AuGa/GaAs(100) stack by ML-r2SCAN → interface energy 0.77 J/m²